Machine-learning estimates, not calculations

| Compound | System | Theory | Migration barrier [eV] |
|---|---|---|---|
| rhombohedral LiTaO3 | diffusing As interstitials carrying total charge +1 | estimated HSE06 | 1.11 |